glassy Si0.67Zr0.33Ox by an ML model of a learned potential -> dens. 3.04 g cm⁻³
HoRe2 (space group P63/mmc) by ML-PBEsol -> ρ(300 K) 54 uOhm cm